ML-r2SCAN predicts that Ba3BiIrO6 [R-3c] has a total (electronic + ionic) dielectric constant of 21.
ML-r2SCAN gives CoLa2O4 [Pbcm] a total (electronic + ionic) dielectric constant of 31.
ML-r²SCAN+U and HSE06 gives CuCo2(PO4)2 [P-1] a total (electronic + ionic) dielectric constant of 7.
ML-r²SCANh gives potassium tetraoxorhenate(VII) (KReO4) [P-1] a total (electronic + ionic) dielectric constant of 5.0.